Within ML-r2SCAN+rVV10, Ba6Sn4Te6As6P3 [Pm] is found to have an interband contribution to ε2 at 3 eV of 12. Ca2NiAg [I4/mcm] was studied in ML-DFT-r2SCAN, where its interband contribution to ε2 at 3 eV equals 6.2. orthorhombic HgZn2Tm3S3 [Pnma] was studied in ML-DFT-r2SCAN, where its interband contribution to ε2 at 3 eV equals 8. monoclinic Bi2Ca [P21/m] was studied in ML-r2SCAN+rVV10, where its interband contribution to ε2 at 3 eV equals 13. monoclinic Nd2CaTe8Se2 [C2/m] was studied in ML-DFT-r2SCAN, where its interband contribution to ε2 at 3 eV equals 5.3. orthorhombic Ni2PdCaB [Imm2] was studied in ML-DFT-r2SCAN, where its interband contribution to ε2 at 3 eV equals 11. Within ML-DFT-r2SCAN, orthorhombic La2VB4 [Immm] is found to have an interband contribution to ε2 at 3 eV of 12. Within ML-DFT-r2SCAN, Co2PtGe [Pm-3m] is found to have an interband contribution to ε2 at 3 eV of 14. Within ML-r2SCAN+rVV10, hexagonal FrGeBi [P-6m2] is found to have an interband contribution to ε2 at 3 eV of 14. Within ML-DFT-r2SCAN, rhombohedral Ga2Pt3Mn [R-3m] is found to have an interband contribution to ε2 at 3 eV of 12. Co3GaSn5 [C2/m] was studied in ML-DFT-r2SCAN, where its interband contribution to ε2 at 3 eV equals 23. Within ML-DFT-r2SCAN, orthorhombic AuPt3La4 [Pmm2] is found to have an interband contribution to ε2 at 3 eV of 12. tetragonal MnPd2Ca3 [P4/mmm] was studied in ML-DFT-r2SCAN, where its interband contribution to ε2 at 3 eV equals 5.1. Within ML-DFT-r2SCAN, tetragonal Pd7ScSr2P3 [I-4m2] is found to have an interband contribution to ε2 at 3 eV of 9. Within ML-DFT-r2SCAN, MgNi4Rh [F-43m] is found to have an interband contribution to ε2 at 3 eV of 12. tetragonal In5IrMg [P4/mmm] was studied in ML-DFT-r2SCAN, where its interband contribution to ε2 at 3 eV equals 13. trigonal MoNbTa2ScC3 [P31m] was studied in ML-DFT-r2SCAN, where its interband contribution to ε2 at 3 eV equals 16. tetragonal Ir2In2Ge [I4/mmm] was studied in ML-DFT-r2SCAN, where its interband contribution to ε2 at 3 eV equals 12. Within ML-DFT-r2SCAN, tetragonal Ag2Hg5W [I4/mmm] is found to have an interband contribution to ε2 at 3 eV of 16. Within ML-DFT-r2SCAN, orthorhombic Sc8Co10N3 [Imma] is found to have an interband contribution to ε2 at 3 eV of 14. Within ML-DFT-r2SCAN, rhombohedral RhCu2Ba [R-3m] is found to have an interband contribution to ε2 at 3 eV of 10. rhombohedral SnSc2N [R-3m] was studied in ML-DFT-r2SCAN, where its interband contribution to ε2 at 3 eV equals 10. Within ML-DFT-r2SCAN, orthorhombic Ni10Ga21Ho2Dy2 [Immm] is found to have an interband contribution to ε2 at 3 eV of 18. cubic Au2Pd3Ba [I213] was studied in ML-DFT-r2SCAN, where its interband contribution to ε2 at 3 eV equals 11. Nb14WGe [P4/mmm] was studied in ML-DFT-r2SCAN, where its interband contribution to ε2 at 3 eV equals 18. Within ML-DFT-r2SCAN, tetragonal Zn2IrGa [P4/mmm] is found to have an interband contribution to ε2 at 3 eV of 12. monoclinic AuPt3Cu2Sc3 [P21] was studied in ML-DFT-r2SCAN, where its interband contribution to ε2 at 3 eV equals 14. monoclinic Mn24Mg3SrSi3Ge2 [C2/m] was studied in ML-DFT-r2SCAN, where its interband contribution to ε2 at 3 eV equals 14. Within ML-DFT-r2SCAN, monoclinic ZnIr2Li [P2/m] is found to have an interband contribution to ε2 at 3 eV of 15. Within ML-DFT-r2SCAN, Sr12B6Sn [Im-3] is found to have an interband contribution to ε2 at 3 eV of 6.1. Within ML-r2SCAN+rVV10, rhombohedral Sc3NaCl8 [R-3m] is found to have an interband contribution to ε2 at 3 eV of 0.20. Within ML-DFT-r2SCAN, monoclinic Au5P [C2/m] is found to have an interband contribution to ε2 at 3 eV of 11.